# A fitted model's guesses for known or invented materials (not calculations)

With ML-hybrid DFT (HSE06), we obtain for N on S's site in AuScSnS3 [Cmcm] (remark: further charges may be stable) a transition level above valence band (+1/0) of 0.01 eV.

With ML-r2SCAN+rVV10 with HSE06 band edges, we obtain for a Ca substitutional on Cs in CsNiCl3-type CsCdBr3 (remark: further charges may be stable) a transition level above valence band (+1/0) of 3.04 eV.

With ML-DD-RSH-CAM, we obtain for a La substitutional on Sr in Sr3InRhO6 [No. 167] (remark: further charges may be stable) a transition level above valence band (+1/0) of 3.68 eV.

Calculations on S on the Si site in CaSSi2O7 [No. 5] with ML-r2SCAN with HSE06 band edges (remark: further charges may be stable) yield a transition level above valence band (+1/0) of 1.91 eV.

Calculations on a Mg substitutional on Al in ZnInAlO4 [No. 63] with ML-r2SCAN with HSE06 band edges (remark: further charges may be stable) yield a transition level above valence band (+1/0) of 0.31 eV.

Calculations on a P vacancy defect in MgZn2P2 [No. 137] with ML-hybrid DFT (HSE06) (remark: further charges may be stable) yield a transition level above valence band (+1/0) of 1.04 eV.

Calculations on a N substitutional on O in BaSnO3 [No. 221] with ML-hybrid DFT (HSE06) (remark: further charges may be stable) yield a transition level above valence band (+1/0) of 1.21 eV.

Calculations on a Se vacancy defect in RuAsSe [No. 7] with ML-hybrid DFT (HSE06) (remark: further charges may be stable) yield a transition level above valence band (+1/0) of 0.44 eV.

Calculations on an As substitutional on Se in BiAl2Se4 [No. 126] with ML-hybrid DFT (HSE06) (remark: further charges may be stable) yield a transition level above valence band (+1/0) of 0.62 eV.

With ML-hybrid DFT (HSE06), we obtain for a Mn substitutional on Zn in ZnO [No. 186] (remark: further charges may be stable) a transition level above valence band (+1/0) of 0.94 eV.

Calculations on an O vacancy defect in PbHfO3 [No. 167] with ML-hybrid DFT (HSE06) (remark: further charges may be stable) yield a transition level above valence band (+1/0) of 2.90 eV.

With ML-r2SCAN with HSE06 band edges, we obtain for Fe on Ge's site in LiHoCuHgGeS5 [R3] (remark: further charges may be stable; 4f levels left out) a transition level above valence band (+1/0) of 0.49 eV.

Calculations on a Ge vacancy defect in SrCaGe [No. 62] with ML-r2SCAN with HSE06 band edges (remark: further charges may be stable) yield a transition level above valence band (+1/0) of 0.85 eV.

Calculations on an As vacancy defect in Mg2Sn2As3N [No. 5] with ML-DD-RSH-CAM (remark: further charges may be stable) yield a transition level above valence band (+1/0) of 0.81 eV.

With ML-r2SCAN with HSE06 band edges, we obtain for a Mg substitutional on Cu in AgCuIn2S4 [No. 121] (remark: further charges may be stable) a transition level above valence band (+1/0) of 1.03 eV.

With ML-r2SCAN with HSE06 band edges, we obtain for a W substitutional on Ta in Y3TaO7 [No. 20] (remark: further charges may be stable) a transition level above valence band (+1/0) of 3.30 eV.

With ML-hybrid DFT (HSE06), we obtain for N on P's site in Cs3Sr4Cd12P15 [R3m] (remark: further charges may be stable) a transition level above valence band (+1/0) of 0.17 eV.

Calculations on F on O's site in Sb2O5 [C2/c] with ML-r2SCAN with HSE06 band edges (remark: further charges may be stable) yield a transition level above valence band (+1/0) of 2.60 eV.

With ML-hybrid DFT (HSE06), we obtain for an O vacancy defect in BiMo2AuO8F2 [No. 148] (remark: further charges may be stable) a transition level above valence band (+1/0) of 2.46 eV.

With ML-r2SCAN+rVV10 with HSE06 band edges, we obtain for an As substitutional on Se in GeSe2 [No. 43] (remark: further charges may be stable) a transition level above valence band (+1/0) of 0.72 eV.

With ML-r2SCAN+rVV10 with HSE06 band edges, we obtain for K on Bi's site in Cs2KInBi2 [Ibam] (remark: further charges may be stable) a transition level above valence band (+1/0) of 0.38 eV.

Calculations on interstitial B in B3ScO6 [No. 148] with ML-r2SCAN with HSE06 band edges (remark: further charges may be stable) yield a transition level above valence band (+1/0) of 4.70 eV.

With ML-hybrid DFT (HSE06), we obtain for interstitial La in La3BO6 [No. 36] (remark: further charges may be stable) a transition level above valence band (+1/0) of 4.77 eV.

With ML-DD-RSH-CAM, we obtain for interstitial O in SrH2P2O7 [C2/c] (remark: further charges may be stable) a transition level above valence band (+1/0) of 3.86 eV.